Estimates, from a fitted model

ML-estimated band gap [eV]
Cs4Co3PbI12 | 1.98
Eu0.92Ca0.08ErCuSe3 (No. 62) | 1.74
CrB1.99Fe0.01Pb6S12 | 1.31
K2Hg3Te4 | 1.48
Ag1.7Au0.3H12C3S3Br2N6 | 3.22
Ca3.5Ho0.5Sb3 | 0.86
AgGaS1.95Se0.05 | 2.63
Zn0.48Hg0.52Se | 0.77
KLiH2C2O5 | 4.44
FeS0.05Se0.95 | 0.81
SeIrTi | 0.54
RbYCdSe3 | 2.53
Cd(BiSe2)2 | 0.63
As2GeMg (No. 122) | 1.50
CsSn0.9Ge0.1Br3 | 1.81
O24H56AuBr9N4 | 3.29